ML-r2SCAN+rVV10 with HSE06 band edges predicts that a Cu3Au-type NbIr3(110) contact to cubic perovskite RbSnCl3(110) (remark: this method failed a lab check) has a barrier height Φ_Bn of 0.99 eV.
ML-r2SCAN+rVV10 predicts that a V_O^0 center in Ca2FeScO6 in P2_1/c (O-rich) has a formation energy of 2.33 eV.
an ML model of the study of adsorption in HSE06 (starting from r2SCAN's structures) predicts that the (110) surface of VNi2Be in Fm-3m has a CO adsorption energy (HSE06) of -2.20 eV.
ML-r2SCAN with HSE06's shift gives Ge39S23Te38 glass (remark: a learned potential made the glass; this method failed a lab check) an estimated Tauc bandgap E_g of 0.65 eV.